- SrZn2Sn2As5 (R3c): ML-evGW0 predicted E_gap 0.31 eV